Approximate values: calculated results with some random noise added.

Approximate DFT (r2SCAN) predicts the (-1/+1) thermodynamic transition level above the valence band edge for F on O's site next to interstitial O in HfZrO4 (Pc, an ordered alloy) (remark: the host may rearrange around F_O–O_i(+1); F_O–O_i(-1) has rearranged away from the named sites) to be about 0.80 eV.
The approximate hybrid DFT (HSE06) prediction for the (+2/+4) thermodynamic transition level above the valence band edge of V_O-N_O in cubic Sc2O3 (Ia-3, #206) is 1.2 eV.
The approximate PBE0 value of the (-4/-2) thermodynamic transition level above the valence band edge for P_Si-F_O in sinoite (Si2N2O) (remark: some electrons of F_O–P_Si(-4) may be the host's own; F_O–P_Si(-4) may not be converged) is about 6.54 eV.
When V_O-Cl_O in monoclinic ZrO2 is treated with approximate PBE0, the (+1/+2) thermodynamic transition level above the valence band edge is about 4.56 eV.
What does approximate DFT (r2SCAN) give for the (0/+1) thermodynamic transition level above the valence band edge of H_i-V_Hf in orthorhombic HfO2 (Pca2_1, #29) (remark: the host may rearrange around v_Hf–H_i(+1); the host may rearrange around v_Hf–H_i(0))? about 0.4 eV.
Based on approximate DFT (r2SCAN), the (-3/-1) thermodynamic transition level above the valence band edge for Hf_Al-Ga_Al in α-Al2O3 (remark: some electrons of Ga_Al–Hf_Al(-3) may be the host's own) is estimated at 7.4 eV.
The approximate DFT (r2SCAN) number for the (-4/-2) thermodynamic transition level above the valence band edge of Mg_Ti-Mg_Ti in antiferrodistortive SrTiO3 (remark: sensitive to the host's soft mode; the perfect host can distort, which the reference lacks; the host may rearrange around Mg_Ti–Mg_Ti(-2)) is 0.1 eV.
For V_B-C_B in cubic BN (F-43m, #216), the (-1/0) thermodynamic transition level above the valence band edge at the approximate PBE0 level of theory is 2.87 eV.
Modelling Ta_Zr-Al_Zr in monoclinic ZrO2 (remark: the host may rearrange around Al_Zr–Ta_Zr(+2)) with approximate DFT (r2SCAN), one finds that the (+1/+2) thermodynamic transition level above the valence band edge is -0.1 eV.
The approximate DFT (r2SCAN) functional places the (+1/+4) thermodynamic transition level above the valence band edge for Si_C-Al_Si in 4H-SiC (P6_3mc, #186) (remark: Al_Si–Si_C(+4) may not be converged) at about -0.17 eV.
The (-1/0) thermodynamic transition level above the valence band edge for V_C-V_C in diamond (C), according to approximate hybrid DFT (HSE06), is about 2.47 eV.
At the approximate hybrid DFT (HSE06) level, the (+1/+2) thermodynamic transition level above the valence band edge for Sc_Ga-As_N in wurtzite GaN (P6_3mc, #186) is 0.18 eV.
The short answer is that the approximate DFT (r2SCAN) (-1/+1) thermodynamic transition level above the valence band edge for Ge on Si's site next to interstitial K in α-quartz SiO2 (P3221) (remark: the host may rearrange around Ge_Si–K_i(-1)) is 4.56 eV.
The predicted (0/+1) thermodynamic transition level above the valence band edge for Ga on In's site next to interstitial F in bixbyite In2O3 (Ia-3) (remark: Ga_In–F_i(+1) can rearrange into a lower defect; Ga_In–F_i(+1) is lower with its parts further apart; Ga_In–F_i can rearrange into a lower defect), using approximate hybrid DFT (HSE06), is about -0.2 eV.
For the (-2/0) thermodynamic transition level above the valence band edge of Al on Hf's site next to Ga on Hf's site in HfZrO4 (Pc, an ordered alloy) (remark: the host may rearrange around Al_Hf–Ga_Hf(0)), approximate PBE0 yields 1.39 eV.
For the (-4/-3) thermodynamic transition level above the valence band edge of V_Si-Ge_Si in 4H-SiC (remark: Ge_Si–v_Si(-4) may not be converged; Ge_Si–v_Si can rearrange into a lower defect; at or just beyond a band edge in HSE06), approximate hybrid DFT (HSE06) yields about 3.2 eV.
